Estimates, from a fitted model

Columns: ML-estimated ionization energy [eV]; ML-estimated heat of formation [eV/atom]; ML-estimated coefficient of thermal conductivity [W/(cm K)]
monoclinic O<sub>22</sub>Tm<sub>15</sub> (C2/m) = 6.34 -3.9 0.051
ZrS<sub>0.13</sub>Se<sub>1.87</sub> = 6.24 -1.5 0.044
Te0.98Au0.02 = 5.20 0.00 0.014
B<sub>0.46</sub>C<sub>0.54</sub>N<sub>0.67</sub> = 7.45 -0.34 0.50
GeH<sub>6</sub>CNCl<sub>3</sub> = 7.31 -0.51 0.010
Br9LaSc2 = 7.81 -2.1 0.0080
Zr<sub>0.76</sub>Dy<sub>0.24</sub>Se<sub>2.92</sub> = 5.72 -1.3 0.014
ZrS<sub>0.6</sub>Se<sub>1.4</sub> = 6.34 -1.6 0.053
Zn<sub>0.79</sub>Sn<sub>1.21</sub>N<sub>2</sub> = 5.79 -0.09 0.20
CuSb<sub>0.98</sub>As<sub>0.02</sub>S<sub>2</sub> = 5.02 -0.32 0.014
AlBr2 (Pnna) = 7.08 -1.2 0.019
C<sub>2</sub>CaP<sub>2</sub> = 5.60 -0.13 0.063
CaCuFSe = 4.80 -2.2 0.017
Al<sub>10</sub>Cd<sub>2</sub>S<sub>6</sub>Te<sub>11</sub> = 5.99 -0.8 0.013
BaMgSeF = 4.42 -2.6 0.033
Ge<sub>0.5</sub>Sn<sub>0.5</sub>O = 5.18 -1.5 0.039
Ca3CdH4SIN3 (P21/c) = 5.07 -0.9 0.019